{"formula": "Mo4RhB4", "sg": "P-4m2, #115", "xc": "ML-DFT (r2SCAN)", "ΔE_f [eV per atom]": -0.4}
{"formula": "Sr2Mg3", "sg": "P-3m1", "xc": "ML-r²SCAN+rVV10", "ΔE_f [eV per atom]": 0.0}
{"formula": "Hg3AsO4Br", "sg": "P63mc, #186", "xc": "ML-DFT (r2SCAN)", "ΔE_f [eV per atom]": -0.8}
{"formula": "MgCd2Te3", "sg": "Cc, #9", "xc": "ML-DFT (r2SCAN)", "ΔE_f [eV per atom]": -0.7}
{"formula": "Zn3Ga2N4", "sg": "C2/c, #15", "xc": "ML-DFT (r2SCAN)", "ΔE_f [eV per atom]": -0.2}
{"formula": "KSbI4", "sg": "C2/m", "xc": "ML-r²SCAN+rVV10", "ΔE_f [eV per atom]": -0.8}
{"formula": "Mg2NbPd9", "sg": "P4/mmm, #123", "xc": "ML-DFT (r2SCAN)", "ΔE_f [eV per atom]": -0.5}
{"formula": "Pa5Se2", "sg": "I4/mmm, #139", "xc": "ML-vdW-DF3-opt2", "ΔE_f [eV per atom]": -0.6}
{"formula": "CaLuAlSnO6", "sg": "Pc, #7", "xc": "ML-r²SCAN+U", "ΔE_f [eV per atom]": -3.1}
{"formula": "TbCrGe3", "sg": "P63/mmc, #194", "xc": "ML-DFT (r2SCAN)", "ΔE_f [eV per atom]": -0.4}
{"formula": "Ba4Cu9ReSi10Os3", "sg": "R3m, #160", "xc": "ML-DFT (r2SCAN)", "ΔE_f [eV per atom]": -0.3}
{"formula": "Ba3CdO4", "sg": "Pmn21, #31", "xc": "ML-r²SCAN+rVV10", "ΔE_f [eV per atom]": -2.4}